According to ML-r²SCAN+rVV10, CsNaNb3Ni6As11 [Pca2_1, No. 29] has a smallest principal plasma frequency of 0.50 eV.
According to ML-DFT (r2SCAN), CaBi2Al3 [P6/mmm, No. 191] has an absorption cross section per particle volume (C_abs/V) for a small sphere immersed in water, 700 to 1350 nm of 4.20 μm²/μm³.